Cr<sub>2</sub>O<sub>3</sub>(01-12) (R-3c)/Cu<sub>3</sub>TaS<sub>4</sub>(100) (P-43m) / ML-r2SCAN+rVV10 (remark: this method failed a lab check) / work of separation 0.9 J/m^2
ScMgHfGa [F-43m] / ML-r²SCAN / plasma frequency 2.8 eV
LaBiTb<sub>2</sub>O<sub>6</sub> (lanthanum bismuth terbium oxide) [#44], (110) surface plane, from the bulk band edges / ML-HSE06 (remark: 4f levels left out) / ionization energy 5.2 eV
amorphous Hf$_{15.4}$W$_{9.1}$La$_{6.9}$O$_{68.6}$ / ML-r²SCAN (remark: a learned potential made the glass) / static dielectric constant ε<sub>0</sub> 17